non-crystalline Al0.66La0.29Ti0.05O1.52
functional: ML-DFT-r2SCAN
remark: a learned potential made the glass
static dielectric constant: 14